Estimated by a model fitted to DFT

{"formula": "Hf (0001)/Ca-terminated CaTiO3 (010) interface", "xc": "ML-r²SCAN+rVV10", "remark": "this method failed a lab check: a work of adhesion's change between two substrates", "work of separation [J/m²]": 1.56}
{"formula": "cubic CuI (110)/KPrS2 (10-14)", "xc": "ML-r²SCAN+rVV10", "work of separation [J/m²]": 0.44}
{"formula": "GdScO3 (110)/trigonal GeO2 (10-10)", "xc": "ML-r²SCAN+rVV10", "work of separation [J/m²]": 2.59}
{"formula": "PdTe2 (0001)/ZnSiO3 (100)", "xc": "ML-r²SCAN+rVV10", "remark": "this method failed a lab check: work of separation", "work of separation [J/m²]": 0.53}
{"formula": "Co2FeAl (110)/Fe3Al2Si4 (010)", "xc": "ML-r²SCAN+rVV10", "work of separation [J/m²]": 3.37}
{"formula": "TiIr3 (111)/FeP2 (001)", "xc": "ML-r²SCAN+rVV10", "remark": "this method failed a lab check: work of separation", "work of separation [J/m²]": 4.4}
{"formula": "R-3m LiPb(10-11) on F-43m BN(100)", "xc": "ML-r²SCAN+rVV10", "remark": "this method failed a lab check: work of separation", "work of separation [J/m²]": 2.61}
{"formula": "TaP (001)/BaNiO3 (11-20)", "xc": "ML-r²SCAN+rVV10", "remark": "this method failed a lab check: work of separation", "work of separation [J/m²]": 5.34}
{"formula": "Mo2GaC (10-12)/ScSb (100)", "xc": "ML-r²SCAN+rVV10", "work of separation [J/m²]": 1.76}
{"formula": "Pnma PdSi(111) on Pnnm Pd2B(110)", "xc": "ML-r²SCAN+rVV10", "work of separation [J/m²]": 2.59}
{"formula": "V3Sb (110)/ScPt3 (111)", "xc": "ML-r²SCAN+rVV10", "work of separation [J/m²]": 4.71}
{"formula": "ThRh3 (100)/cubic CdS (100)", "xc": "ML-r²SCAN+rVV10", "remark": "this method failed a lab check: work of separation", "work of separation [J/m²]": 3.32}
{"formula": "Ga(010) on Sr-ended SrHfO3(101) (orthorhombic perovskite structure)", "xc": "ML-r²SCAN+rVV10", "remark": "this method failed a lab check: a work of adhesion's change between two substrates", "work of separation [J/m²]": 0.91}
{"formula": "Im-3m Li(110) on R3c LiTaO3(11-20)", "xc": "ML-r²SCAN+rVV10", "remark": "this method failed a lab check: work of separation", "work of separation [J/m²]": 1.69}
{"formula": "I4/mcm TiSb2(110) on Fm-3m TiC(100)", "xc": "ML-r²SCAN+rVV10", "work of separation [J/m²]": 1.61}
{"formula": "Bi2In4S9 (100)/BaO (100)", "xc": "ML-r²SCAN+rVV10", "work of separation [J/m²]": 0.38}